Estimates, from a fitted model

For each compound: ML-estimated melting point [K]; ML-estimated Young's modulus [gigapascals]; ML-estimated thermal conductivity [W/(m K)]; ML-estimated formation energy [eV/at.]
GeCo₀.₇₅Fe₀.₂₅O₃, 1500 145 3.8 -1.73
Cs3Ru2I9, 720 14.8 0.52 -0.86
Cd₃In₆W₂O₁₈, 1700 160 2.2 -1.85
LiMgH₃, 860 85 6.5 -0.32
CCl₂, 280 11.6 3.7 -0.19
Cd2In, 490 27.9 75 -0.03
Er₂Sc, 1600 71 10 -0.10
ZnIr₂Br₈, 660 24.9 1.1 -0.60
Pt₀.₉₇Se₁.₂S₀.₈, 1200 77 12 -0.38
TiPt2W5, 2500 324 13 -0.22
BaI₁₂Sn₃Br₂, 530 14.1 0.34 -0.72
BiPt₃Br₃Cl₆, 600 22.3 0.9 -0.61
PrSn, 1800 88 13 -0.89
Ge₇Ni₃, 960 138 34 -0.19
Zn₀.₇₈Ca₀.₂₂F₂, 1200 76 2.3 -3.00
Cs₃SbS₃, 920 17.8 0.55 -1.16
Cd₀.₇₈Sr₀.₂₂F₂, 1300 81 1.6 -2.82
K2CuBr4, 660 16.5 1.0 -1.39
Na₈ZrO₆, 1500 92 3.7 -2.07
Cl₃STa, 610 23.1 1.2 -1.34
CoGeZr, 1900 226 7.1 -0.76
In₃Bi₂SeS, 720 34.7 0.68 -0.35
Ni2RuS4, 1200 114 4.9 -0.51
ferric sulfide (Fe₂S₃), 1200 95 5.1 -0.54
TmBr3, 1200 23.1 1.3 -2.16
CdIBr, 770 23.3 0.8 -0.88
ordered YbAs₀.₄P₀.₆, 1900 92 2.7 -1.39
YbSe₂ (space group No. 194), 1600 63 2.7 -1.57
OsI₄, 620 21.3 1.0 -0.05
ZrFeAl, 1600 184 9 -0.45
SrP₃, 1300 67 2.3 -0.73
vacancy-ordered double perovskite K₂RuBr₆, 720 16.5 0.62 -1.16